Source of all values: a machine-learned model estimating the named method's output, not calculations or measurements. Some random noise has been added.

The ML-estimated HSE06 binding energy E_b for neutral pair from neutral constituents (positive means attraction) for the (N_{O}–Cl_{i}) defect complex in ceria (cerium dioxide) (Fm-3m) is 0.5 eV.
[ML-estimated HSE06] The binding energy for neutral defects (energy cost of separating the pair) for the (Ta<sub>i</sub>–Cu<sub>Al</sub>) defect complex in zincblende aluminium arsenide (F-43m) is 2.9 eV.
The ML-estimated HSE06 value of the complex binding energy (isolated defects minus complex) for neutral defects for the (Ta_i–Li_Ga) defect complex in zinc-blende gallium antimonide (#216) is about 1.9 eV.
For an extra Al atom on the monolayer in the first coordination shell of the Zn adatom in WSe$_2$ monolayer, the pair dissociation energy (energy needed to split the neutral pair into isolated neutral defects) expected from ML-estimated HSE06 is 1.28 eV.
For the Bi-on-Se substitution next to one Pd atom adsorbed on the sheet in MoSe$_2$ monolayer, the association energy (energy released on pairing, with all species neutral) expected from ML-estimated HSE06 is about 1.56 eV.
Q: What is the ML-estimated HSE06 binding energy (positive if they attract) (between neutral defects) for Si on N's site next to interstitial B in wurtzite AlN (P63mc)? A: 5.2 eV.
In the case of substitutional aluminum on the germanium site neighboring a vanadium interstitial defect in rutile GeO2 (P4_2/mnm, tetragonal), the E_b (isolated defects minus complex) for neutral defects from ML-estimated HSE06 is 3.97 eV.
Method: ML-estimated HSE06; property: pairing energy (> 0 is attractive) for neutral pair from neutral constituents; structure: an Al interstitial complexed with a Ti-for-Ga substitution (Al_i–Ti_Ga) in gallium antimonide; value: 1.15 eV.
Using ML-estimated HSE06, we find that the binding energy Eb (energy cost of separating the pair) for neutral defects for a S–Br defect pair (S_i–Br_O) in wurtzite beryllium oxide is 4.63 eV.
